Machine-learning estimates for materials that may not exist (not calculations)

When monoclinic GaNb$_2$SbS$_{10}$ (C2/c) is calculated with ML-r2SCAN+rVV10, the elastic modulus is 39.6 GPa.

When tetragonal Ta$_9$Ni$_2$TeP$_3$ (P4/mmm) is calculated with ML-DFT (r2SCAN), the 550 nm reflectance is 52.2 %.

We ran ML-DFT (r2SCAN) on tetragonal polonium(IV) oxide (PoO$_2$) (P4$_2$/mnm) and found that its total magnetic moment per atom is 0.000 μB/atom.

When Cs8Rb4Mn6P3Pd2Au (P21) is calculated with ML-r2SCAN+rVV10, the average volume per atom is 36.6 Å3/atom.

We ran ML-r2SCAN with spin–orbit coupling on rhombohedral Ba$_2$NCl (R$\bar{3}$m) and found that its energy separation of the spin-split valence bands is 0.00 meV.

We ran ML-DFT (r2SCAN) on tetragonal Co$_2$ZnGa (I4/mmm) and found that its free-carrier plasma energy without interband screening is 3.99 eV.

We ran ML-r2SCAN shifted to the HSE06 gap on rhombohedral GaAlBN$_3$ (R3m) and found that its threshold energy for direct absorption of 10 per micrometer is 5.82 eV.

We ran ML-DFT (r2SCAN) on Hf2Cr2P9 (I4/mcm) and found that its ε$_2$^inter(3 eV) is 17.5.

When fredrikssonite (Mg$_2$MnO$_2$(BO$_3$)) (at T = 300 K) is calculated with ML-r2SCAN+U, the median relaxation time of heat-carrying phonons is 5.8 ps.

When rhombohedral Mg$_4$Pd$_3$In (R$\bar{3}$m) is calculated with ML-DFT (r2SCAN), the fraction of daylight transmitted by a 10-nm-thick film is 36.2 %.

We ran ML-r2SCAN+rVV10 shifted to the HSE06 gap on cubic Tl$_2$SeCl$_6$ (Fm$\bar{3}$m) and found that its threshold energy for direct absorption of 10 per micrometer is 3.54 eV.

We ran ML-r2SCAN+rVV10 and r2SCAN on rhombohedral RbNdSe$_2$ (R$\bar{3}$m) and found that its vibrational frequency with the highest IR intensity is 124 cm⁻¹.